ML-HSE06 + SOC predicts that the AlAsP (P fraction 0.75)–AlGaP (Al fraction 0.6875) heterointerface, (110) orientation, at the in-plane lattice constant of InP (remark: this method failed a lab check) has a ΔE_c (Al₀.₆₈₇₅Ga₀.₃₁₂₅P relative to AlAs₀.₂₅P₀.₇₅) of 0.0 eV. ML-HSE06 + SOC predicts that the Si–SiGe (Ge fraction 0.65625) heterointerface, (001) orientation, at the in-plane lattice constant of Si₀.₁₂₅Ge₀.₈₇₅ (remark: this method failed a lab check) has a ΔE_c (Si₀.₃₄₃₇₅Ge₀.₆₅₆₂₅ relative to Si) of 0.6 eV. ML-HSE06 + SOC predicts that InP0.9375Sb0.0625/In0.25Al0.75As on InP(001) (remark: this method failed a lab check) has a ΔE_c (In₀.₂₅Al₀.₇₅As relative to InP₀.₉₃₇₅Sb₀.₀₆₂₅) of 0.6 eV. ML-HSE06 + SOC predicts that the InAlAs (In fraction 0.4375)–InGaAs (In fraction 0.25) heterointerface, (001) orientation, at the in-plane lattice constant of GaAs (remark: this method failed a lab check) has a ΔE_c (In₀.₂₅Ga₀.₇₅As relative to In₀.₄₃₇₅Al₀.₅₆₂₅As) of -0.4 eV. ML-HSE06 + SOC predicts that the In₀.₁₈₇₅Ga₀.₈₁₂₅As₀.₆₈₇₅Sb₀.₃₁₂₅–SiGe (Ge fraction 0.96875) heterointerface, (001) orientation, at the in-plane lattice constant of In₀.₈₁₂₅Al₀.₁₈₇₅P (remark: this method failed a lab check) has a ΔE_c (Si₀.₀₃₁₂₅Ge₀.₉₆₈₇₅ relative to In₀.₁₈₇₅Ga₀.₈₁₂₅As₀.₆₈₇₅Sb₀.₃₁₂₅) of 0.0 eV. ML-HSE06 + SOC predicts that Si0.875Sn0.125/Hg0.1875Zn0.8125S0.5Se0.5 on Si0.75Ge0.25(001) (remark: this method failed a lab check) has a ΔE_c (Hg₀.₁₈₇₅Zn₀.₈₁₂₅S₀.₅Se₀.₅ relative to Si₀.₈₇₅Sn₀.₁₂₅) of 0.0 eV. ML-HSE06 + SOC predicts that In0.0625Ga0.9375P/Hg0.6875Zn0.3125S0.75Se0.25 on Ge(110) (remark: this method failed a lab check) has a ΔE_c (Hg₀.₆₈₇₅Zn₀.₃₁₂₅S₀.₇₅Se₀.₂₅ relative to In₀.₀₆₂₅Ga₀.₉₃₇₅P) of -1.2 eV. ML-HSE06 + SOC gives the Ge–SiGe (Ge fraction 0.28125) heterointerface, (001) orientation, at the in-plane lattice constant of Si (remark: this method failed a lab check) a ΔE_c (Si₀.₇₁₈₇₅Ge₀.₂₈₁₂₅ relative to Ge) of -0.3 eV. ML-HSE06 + SOC gives the ZnCdS (Zn fraction 0.6875)–In₀.₆₂₅Al₀.₁₂₅Ga₀.₂₅P heterointerface, (001) orientation, at the in-plane lattice constant of Si₀.₇₅Ge₀.₂₅ (remark: this method failed a lab check) a ΔE_c (In₀.₆₂₅Al₀.₁₂₅Ga₀.₂₅P relative to Zn₀.₆₈₇₅Cd₀.₃₁₂₅S) of 0.2 eV. ML-HSE06 + SOC gives the AlAsSb (Sb fraction 0.125)–In₀.₅Al₀.₃₇₅Ga₀.₁₂₅As heterointerface, (110) orientation, at the in-plane lattice constant of InAs₀.₉₃₇₅P₀.₀₆₂₅ (remark: this method failed a lab check) a ΔE_c (In₀.₅Al₀.₃₇₅Ga₀.₁₂₅As relative to AlAs₀.₈₇₅Sb₀.₁₂₅) of -0.5 eV. ML-HSE06 + SOC gives In0.6875Ga0.3125As/InAs on InAs(110) (remark: this method failed a lab check) a ΔE_c (InAs relative to In₀.₆₈₇₅Ga₀.₃₁₂₅As) of 0.1 eV. ML-HSE06 + SOC gives CdS0.375Se0.5625Te0.0625/Hg0.6875Zn0.25Cd0.0625Se on GaSb(110) (remark: this method failed a lab check) a ΔE_c (Hg₀.₆₈₇₅Zn₀.₂₅Cd₀.₀₆₂₅Se relative to CdS₀.₃₇₅Se₀.₅₆₂₅Te₀.₀₆₂₅) of -0.8 eV. ML-HSE06 + SOC predicts that the ZnSe–SiGe (Ge fraction 0.15625) heterointerface, (110) orientation, at the in-plane lattice constant of Si₀.₇₅Ge₀.₂₅ (remark: this method failed a lab check) has a ΔE_c (Si₀.₈₄₃₇₅Ge₀.₁₅₆₂₅ relative to ZnSe) of -0.3 eV. ML-HSE06 + SOC gives the InP–ZnMgSe (Zn fraction 0.375) heterointerface, (001) orientation, at the in-plane lattice constant of InP (remark: this method failed a lab check) a ΔE_c (Zn₀.₃₇₅Mg₀.₆₂₅Se relative to InP) of 0.6 eV. ML-HSE06 + SOC gives Si0.53125Ge0.46875/Si0.875Ge0.125 on Si0.75Ge0.25(110) (remark: this method failed a lab check) a ΔE_c (Si₀.₈₇₅Ge₀.₁₂₅ relative to Si₀.₅₃₁₂₅Ge₀.₄₆₈₇₅) of -0.1 eV. ML-HSE06 + SOC gives In0.625Ga0.375P/CdS0.9375Se0.0625 on InP(001) (remark: this method failed a lab check) a ΔE_c (CdS₀.₉₃₇₅Se₀.₀₆₂₅ relative to In₀.₆₂₅Ga₀.₃₇₅P) of -0.3 eV.